Estimated by a model fitted to DFT

a film of β-W(111) on InSe(0001) (P6_3/mmc) was studied in ML-r²SCAN+rVV10 (remark: this method failed a lab check: work of separation), where its work of separation equals 2.28 J/m2.

Within ML-r²SCAN+rVV10, a film of hexagonal Ho(0001) on tetragonal Mn2Au(001) is found to have a work of separation of 3.21 J/m2.

Within ML-r²SCAN+rVV10, a film of cubic NbC(100) on cubic Ge(100) (remark: this method failed a lab check: work of separation) is found to have a work of separation of 1.32 J/m2.

P63/mmc Zr(10-11) on Im-3m W(100) was studied in ML-r²SCAN+rVV10, where its work of separation equals 5.76 J/m2.

a film of cubic NaCl(110) on tetragonal WO3(001) was studied in ML-r²SCAN+rVV10, where its work of separation equals 0.25 J/m2.

a film of orthorhombic SrSn(001) on rhombohedral RbLuO2(0001) was studied in ML-r²SCAN+rVV10 (remark: this method failed a lab check: work of separation), where its work of separation equals 0.31 J/m2.

Within ML-r²SCAN+rVV10, a film of tetragonal TiAl3(001) on hexagonal SrPd5(0001) is found to have a work of separation of 5.09 J/m2.

Within ML-r²SCAN+rVV10, a film of TaN(10-11) (P-6m2) on rhombohedral Y2C(0001) is found to have a work of separation of 2.55 J/m2.

Within ML-r²SCAN+rVV10, a film of fcc Pb(100) on monoclinic Ni3Sn4(100) is found to have a work of separation of 1.91 J/m2.

a film of fcc Cu(111) on orthorhombic ZnSiN2(100) was studied in ML-r²SCAN+rVV10 (remark: this method failed a lab check: work of separation), where its work of separation equals 2 J/m2.

Within ML-r²SCAN+rVV10, a film of rhombohedral Ti8C5(01-15) on monoclinic Nb6C5(11-1) is found to have a work of separation of 4.4 J/m2.

a film of antifluorite Na2O(110) on cubic La2O3(110) was studied in ML-r²SCAN+rVV10, where its work of separation equals 1.67 J/m2.

a film of orthorhombic Sc2Se3(001) on rhombohedral TiNb3O6(10-11) was studied in ML-r²SCAN+rVV10, where its work of separation equals 1.16 J/m2.

a film of tetragonal CoPt(001) on cubic YH2(110) was studied in ML-r²SCAN+rVV10, where its work of separation equals 2.82 J/m2.

a film of body-centered tetragonal In(110) on orthorhombic SrCaSn(100) was studied in ML-r²SCAN+rVV10 (remark: this method failed a lab check: work of separation), where its work of separation equals 1.34 J/m2.

Within ML-r²SCAN+rVV10, a film of bcc Li(100) on fcc Cu(111) is found to have a work of separation of 1.95 J/m2.

P-31c Ti3O(10-10) on P63/m Nb3S4(10-10) was studied in ML-r²SCAN+rVV10, where its work of separation equals 2.39 J/m2.

Pm-3n V3Sn(100) on Ia-3 Sc2O3(100) was studied in ML-r²SCAN+rVV10 (remark: this method failed a lab check: work of separation), where its work of separation equals 1.93 J/m2.

Within ML-r²SCAN+rVV10, P21/c Pd7Se2(001) on Im-3m Nb(110) is found to have a work of separation of 4 J/m2.

a film of rhombohedral MoB2(10-14) on tetragonal Nb3Si2(100) was studied in ML-r²SCAN+rVV10, where its work of separation equals 3.72 J/m2.

a film of pyrite-type RuSe2(100) on hexagonal MoTe2(0001) was studied in ML-r²SCAN+rVV10, where its work of separation equals 0.38 J/m2.

Within ML-r²SCAN+rVV10, Pm-3m MgAu(111) on F-43m CdTe(111)A (remark: this method failed a lab check: work of separation) is found to have a work of separation of 1.07 J/m2.

a film of rutile RuO2(101) on δ-NbN(100) was studied in ML-r²SCAN+rVV10, where its work of separation equals 2.74 J/m2.

Within ML-r²SCAN+rVV10, a film of hexagonal Cr2AlC(0001) on orthorhombic FeP2(010) (remark: this method failed a lab check: work of separation) is found to have a work of separation of 4.86 J/m2.

Within ML-r²SCAN+rVV10, a film of hcp Tl(10-11) on fcc Pd(100) is found to have a work of separation of 2.78 J/m2.

Within ML-r²SCAN+rVV10, a film of orthorhombic ScGe(010) on cubic NaCl(100) (remark: this method failed a lab check: work of separation) is found to have a work of separation of 0.78 J/m2.

a film of orthorhombic W2C(101) on zircon-type TbAsO4(100) was studied in ML-r²SCAN+rVV10 (remark: this method failed a lab check: work of separation), where its work of separation equals 1.78 J/m2.

Pt(001) on MgWO4(−111) (wolframite structure) was studied in ML-r²SCAN+rVV10 (remark: this method failed a lab check: a work of adhesion's change between two substrates), where its work of separation equals 0.92 J/m2.

P63/mmc Ti(0001) on R-3m HgIn(01-12) was studied in ML-r²SCAN+rVV10, where its work of separation equals 2.85 J/m2.

Within ML-r²SCAN+rVV10, a film of tetragonal Hf2Si(101) on fcc Ag(100) is found to have a work of separation of 2.53 J/m2.

a film of cubic CoSi2(111) on fcc Au(100) was studied in ML-r²SCAN+rVV10, where its work of separation equals 2.63 J/m2.

Within ML-r²SCAN+rVV10, a film of cubic BaZrO3(110) on tetragonal RuIn3(101) is found to have a work of separation of 0.89 J/m2.